| crystal | space group | theory | electron effective mass [m_e] |
|---|---|---|---|
| orthorhombic cesium lead molybdenum fluoride CsPbMoF6 | Imma | ML-r2SCAN+U | 0.90 |
| cubic strontium chloride SrCl2 | Fm-3m | ML-r2SCAN+rVV10 | 0.60 |
| tetragonal K2MgB4N4H20 | I4_1/a | ML-r2SCAN | 0.94 |
| monoclinic Y2Ge3N4 | Cm | ML-r2SCAN | 0.52 |
| triclinic Sc4Ti2Te5S5 | P-1 | ML-r2SCAN | 1.01 |
| Na2Rb2MgAs2 | Pnma | ML-r2SCAN+rVV10 | 0.165 |
| trigonal lithium strontium gallium fluoride LiSrGaF6 | P-31c | ML-r2SCAN | 0.61 |
| BaVF5 | C2/c | ML-r2SCAN+U | 36 |
| hexagonal Cr2GeO5 | P-62m | ML-r2SCAN+U | 1.70 |
| tetragonal LaBi2O4F | P4/mmm | ML-r2SCAN | 0.31 |
| monoclinic lead manganese fluoride PbMnF4 | C2/m | ML-r2SCAN+U+rVV10 | 0.71 |
| monoclinic KZnBP2O8 | C2/c | ML-r2SCAN | 0.59 |
| trigonal Rb3TeBr7 | P3m1 | ML-r2SCAN+U+rVV10 | 0.76 |
| Sr14Y7In7Si2Te28S5 | P2/m | ML-r2SCAN+rVV10 | 0.74 |
| tetragonal magnesium vanadium oxide MgV2O4 | I4_1/a | ML-r2SCAN+U | 10.9 |
| triclinic B31H26N2O4S2 | P1 | ML-r2SCAN+rVV10 | 9.8 |